Machine-learning estimates

ML-r2SCAN gives Ge₉NiZn₈CuPb₉ [I4̄m2] a bulk modulus B_0 of 58 GPa.
ML-r2SCAN gives BiTiTaO₆(112̄0) surface [P3̄1c] a surface energy per unit area of 0.72 J/m^2.
ML-r²SCAN+rVV10 gives amorphous As38Ga27S25Se10 (remark: a learned potential made the glass) a mass density of 4.28 g/cm^3.
ML-r²SCAN+rVV10 with HSE06 band edges gives the BaO-ended BaSnO₃(001)–Al(001) interface an n-type Schottky barrier of -0.70 eV.
ML-HSE06 predicts that InSi₂Mo₂O₁₃(102̄) surface [P2₁/m] (from the bulk band edges) has an E_vac − E_VBM of 8.90 eV.
ML-r2SCAN predicts that CdSiN2 [Pna21] has a direction-averaged coefficient of linear thermal expansion (CLTE) at 300 K of 4.2 10⁻⁶/K.
ML-r²SCAN+rVV10 with HSE06 band edges predicts that Mg on the In site (MgIn) in NaCd₂InS₄ [I4̄2m] (growth conditions most conducive to defect formation) (remark: further charges may be stable) has an E_form (E_F at midgap) of 0.63 eV.
ML-r²SCAN, from the Fermi surface predicts that Pt₄ZnSi₃ [R3] has a mean free-carrier plasma frequency ω_pl of 2.83 eV.
ML-r²SCAN+rVV10 predicts that Ca₇SiSb₂AsP₃(100) surface [P2₁/c] has an E_vac − E_VBM of 3.99 eV.
ML-r²SCAN+rVV10 predicts that C₂₂H₂₆CdN₈O₆ [P1̄] has an electron effective mass of 9.7 m_e.
ML-evGW0 gives HgS2 [P-3] an estimated energy band gap of 1.73 eV.
ML-r²SCAN with HSE06's shift gives glassy Ge₀.₁Sb₀.₅₆Se₀.₃₄ (remark: a learned potential made the glass; this method failed a lab check) an estimated Tauc gap of 0.41 eV.
ML-r2SCAN gives CaAuSn₂ [Cmcm] an estimated energy band gap of 0.00 eV.
ML-r2SCAN predicts that V2IrN [P63/mmc] has a plasma frequency ω_p of 4.97 eV.
an ML model of a dielectric-dependent hybrid + spin-orbit coupling gives the AgNbO₃/Ba₀.₅Pb₀.₅Hf₀.₂₅Ti₀.₇₅O₃ interface (substrate: K₀.₅Ag₀.₅NbO₃(001)) (remark: this method failed a lab check) a band offset VBM(first layer) − VBM(second layer) of 0.06 eV.
ML-HSE06 predicts that PbFe₃O₅ [Cmcm] has an estimated energy band gap of 1.74 eV.